{"formula": "amorphous Hf60Mg30Al10 oxide", "xc": "ML-r²SCAN+rVV10", "remark": "a learned potential made the glass", "density [g/cm³]": 7.56}
{"formula": "Sc4Ga4Sb7N", "sg": "Aea2", "xc": "ML-r²SCAN", "bulk modulus [GPa]": 59}
{"formula": "Sc5Ge2Bi", "sg": "I4/mcm", "xc": "ML-HSE06+D3", "energy of formation [eV/atom]": -0.80}
{"formula": "NbYMn2Sb2", "sg": "Pm", "xc": "ML-r²SCAN", "bulk modulus [GPa]": 82}
{"formula": "Ti2BeCdGe2O10", "sg": "Pnnm", "case": "at T = 300 K", "xc": "ML-r²SCAN", "isotopically pure lattice thermal conductivity [W/(m K)]": 3.6}
{"formula": "CaGaS2F(111) surface", "sg": "P4/nmm", "case": "from the bulk band edges", "xc": "ML-r²SCAN", "ionization energy [eV]": 5.76}
{"formula": "Ga0.125In0.875As–In0.0625Al0.125Ga0.8125P0.875Sb0.125 heterointerface, coherently strained to (110)-oriented In0.125Ga0.875Sb", "xc": "ML-HSE06+SOC", "remark": "this method failed a lab check", "hole barrier from the first layer into the second [eV]": -0.18}
{"formula": "Fm-3m CaF2(110) grown on Pm-3m Sc3InN(110), fit 3", "xc": "ML-r²SCAN+rVV10", "remark": "this method failed a lab check", "work of separation [J/m²]": 1.28}
{"formula": "Ru2AgZn9", "sg": "P4/mmm", "xc": "ML-r²SCAN", "energy of formation [eV/atom]": -0.10}
{"formula": "CdSnSbP", "sg": "Cc", "xc": "ML-r²SCAN+rVV10, quasi-harmonic to first order", "mean linear thermal expansion at 300 K by r2SCAN [10⁻⁶/K]": 5.5}
{"formula": "LiYMgF6", "sg": "P312", "xc": "ML-r²SCAN", "electronic permittivity": 2.08}
{"formula": "Rb2SiPd2Se4S3", "sg": "Cm", "xc": "ML-r²SCAN", "electronic permittivity by r2SCAN": 6.45}